Estimated by a model fitted to DFT

[ML-predicted HSE06] monoclinic HfO2, As_O-Sn_Hf pair: pair binding energy (As_O(-1) + Sn_Hf(0) → As_O–Sn_Hf(-1)) = 0.73 eV